Estimated by a model fitted to DFT

ML-estimated r2SCAN+rVV10 gives orthorhombic SrCaSn(001)/SiO$_{2}$(101) [I$\bar{4}$2d] an ideal work of separation of 2.61 J/m². ML-estimated r2SCAN+rVV10 gives orthorhombic Si$_{2}$CN$_{4}$(100)/cubic TaRuSb(110) an ideal work of separation of 1.68 J/m².